Machine-learning estimates, not calculations

According to ML-predicted r2SCAN+rVV10, KAs(001) (P2_12_12_1) covered by Mo2N(001) (I4_1/amd) (remark: this method failed a lab check: work of separation) has a work of separation W_sep of 0.5 J/m2. At the ML-predicted r2SCAN+rVV10 level, YMg(111) (Pm-3m) covered by TaTe2(20-1) (C2/m) shows a work of separation W_sep of 1.7 J/m2.